Estimates, from a fitted model

compound | ML-estimated Debye temperature [K]
BaCuBiTe3, 165
V<sub>0.7</sub>Li<sub>0.3</sub>, 384
ordered InAgTe<sub>0.5</sub>S<sub>1.5</sub>, 187
FeCo<sub>2</sub>Ge<sub>2</sub>, 381
PtPd<sub>5</sub>, 267
BaAg2PbS2O2, 194
Nb<sub>0.2</sub>Zr<sub>0.8</sub>, 193
Lu<sub>2</sub>Pt<sub>14</sub>O, 240
Pnma Ca0.24Sr0.76Pd3P, 236
Ge<sub>7</sub>Mo<sub>3</sub>, 506
ZnGeO<sub>3</sub> (C2/c, no. 15), 453
Ba<sub>3</sub>Co<sub>2</sub>O<sub>6</sub> (R-3c, no. 167), 302
Nb<sub>0.54</sub>Mo<sub>0.46</sub> (Im-3m, no. 229), 362
Pb<sub>1.84</sub>Bi<sub>0.16</sub>Pd, 158
TmN2, 425
RbBrI3C3, 121
HfAsS, 344
YbPRh, 253
Ba<sub>3</sub>Ta<sub>2</sub>Se<sub>8</sub>, 178
Nb<sub>4</sub>SiPd, 380
Cu<sub>1.5</sub>Zn<sub>1.5</sub>InS<sub>4</sub>, 296
Nb<sub>2.7</sub>W<sub>0.3</sub>Au, 265
TaIr<sub>2</sub>Si<sub>2</sub>, 265